Surrogate-model predictions

Calculations on a CoGe(100) (C2/m)/SiO2(10-10) (P3_221) stack with surrogate r2SCAN+rVV10 (remark: this method failed a lab check: work of separation) yield a work of separation of 1.66 J/m².